crystal, method, remark, static dielectric constant
amorphous Ag71Si24Mg5 oxide, ML-r2SCAN, a learned potential made the glass, 13.0